Rough figures, taken from calculations and perturbed at random

[approximate HSE06] w-AlN, nearest-neighbor pair of Li replacing an Al atom and Be at an Al site: reaction energy gain for Be_Al(0) + Li_Al(0) → Be_Al–Li_Al(0) = 0.23 eV
[approximate HSE06] monoclinic ZrO2, F on O's site next to Sc on Zr's site: fixed-charge binding energy (q = +1) = -0.29 eV
[approximate HSE06] wurtzite GaN, substitutional Fe on the Ga site adjacent to an interstitial H atom: complex binding energy with E_F at mid-gap = 0.36 eV
[approximate HSE06] Si-I, Ga_Si-In_Si complex: energy of the 0/-1 transition below the conduction band bottom = 0.35 eV
[approximate HSE06] 2H-MoS2 [P63/mmc], nearest-neighbor pair of a chlorine atom occupying a sulfur site and a C_S substitution: ε(+1/0) referenced to the valence band edge = 0.3 eV
[approximate HSE06] hexagonal La2O3, nearest-neighbor pair of Si on the La site and Ge replacing a La atom: binding energy (positive if they attract) (Ge_La(-1) + Si_La(+1) → Ge_La–Si_La(0)) = 0.41 eV
[approximate HSE06] β-Ga2O3, Li on Ga's site next to a vacancy of O: binding energy at E_F = mid-gap = 2.51 eV
[approximate HSE06] α-Al2O3, Mg_Al-N_O complex: ε(+1/0) − E_V = 1 eV
[approximate HSE06] monoclinic HfO2 [P21/c], extra F atom between lattice sites adjacent to Al substituting for Hf (remark: Al_Hf–F_i(0) can rearrange into a lower defect; Al_Hf–F_i can rearrange into a lower defect): energy of the 0/-2 transition below the conduction band bottom = 3.42 eV
[approximate HSE06] low quartz (SiO2), C on O's site next to C on Si's site: binding energy (positive if they attract) (between neutral defects) = 2.71 eV
[approximate HSE06] diamond, complex of substitutional Al on the C site and B on the C sublattice at nearest-neighbour separation: binding energy evaluated at the conduction band's bottom = -3.19 eV
[approximate HSE06] beta-Si3N4, P_Si-Ti_Si pair: thermodynamic charge transition level (0/-2) from the valence band = 4.34 eV
[approximate HSE06] bixbyite Sc2O3, F in place of one O atom paired with substitutional N on the O sublattice: E(+2/+1) − E_VBM = 1.67 eV
[approximate r2SCAN] Y2O3 [Ia-3], Be substituting Y and migrating via a Y vacancy with charge -4, bixbyite (remark: The guest and the vacancy have formal charges of one sign, so they may repel, and be kept together only by the definition): diffusion barrier (in all three dimensions) = 2.41 eV
[approximate HSE06] h-BN, empty N lattice site immediately neighbouring the V_B defect (remark: the host may rearrange around v_B–v_N(+1)): depth of the +1/0 level below the CBM = 4.94 eV
[approximate HSE06] HfZrO4 [Pc], scandium replacing a hafnium atom, an ordered alloy: E_C − ε(0/-1) = 5.11 eV
[approximate HSE06] crystalline InGaZnO4, with Ga and Zn ordered in rows, nearest-neighbor pair of a hydrogen atom at an interstitial site and lithium in place of one zinc atom: binding energy (positive if they attract) (Li_Zn(0) + H_i(+1) → Li_Zn–H_i(+1)) = 1 eV
[approximate HSE06] rutile GeO2, +2 state of Be atom at an interstitial site: migration barrier (along [0 0 1]) = 0.53 eV
[approximate HSE06] sphalerite-type CdTe, 1NN complex of the Ga-on-Cd substitution with Na on the Cd sublattice: binding energy (positive if they attract) (Fermi level at the conduction band's bottom) = 0.47 eV
[approximate DFT (r2SCAN)] rhombohedral yttrium oxide fluoride, diffusion of interstitial vanadium, q = +2, unpaired electrons: 3 (remark: r2SCAN's barrier changed by +0.32 eV from the smaller supercell to the larger, so it may not be converged in the cell's size; In r2SCAN the search met a form with two or more host atoms on other elements' sites, 3.3 eV under the path's top): barrier to long-range migration in three dimensions = 3.9 eV
[approximate r2SCAN] 4H-SiC, interstitial K carrying total charge +1 (remark: r2SCAN's barrier changed by -0.42 eV from the smaller supercell to the larger, so it may not be converged in the cell's size; At the highest saddle the closed shell isn't the lowest electronic state): migration barrier (within the (0 0 1) plane) = 2.5 eV
[approximate HSE06] antiferrodistortive SrTiO3, Al_Ti-V_O complex (remark: sensitive to the host's soft mode; the perfect host can distort, which the reference lacks): association energy for Al_Ti(-1) + v_O(+2) → Al_Ti–v_O(+1) = 0.57 eV
[approximate HSE06] cubic GaAs, Be-on-Ga substitution in the first coordination shell of one Ga atom in place of a host As atom: binding energy of the 0 complex = 0.56 eV
[approximate HSE06] Si2N2O [Cmc21], P_Si substitution (remark: some electrons of P_Si(-3) may be the host's own): thermodynamic -1/-3 level above the valence band = 5.81 eV